- TlNiF5 in C2/c: ML-r²SCAN static k value 7.8
- Ca3Ni2In9 in Immm, (012) surface: ML-r²SCAN electron work function 3.75 eV